Surrogate-model predictions

compound	functional	remark	work of separation [J/m²]
P6422 TaSi2(10-10) on Pm-3m KZnF3(110)	ML-predicted r2SCAN+rVV10	this method failed a lab check: work of separation	1.23
Pmmn TaNi3(010) on F-43m GaN(110)	ML-predicted r2SCAN+rVV10	this method failed a lab check: work of separation	3.51
K (110) (Im-3m) grown on InF3 (01-12) (R-3c)	ML-predicted r2SCAN+rVV10	this method failed a lab check: work of separation	2.02
W (110) coating on Cu2O (111) (cuprite type)	ML-predicted r2SCAN+rVV10	this method failed a lab check: a work of adhesion's change between two substrates	3.21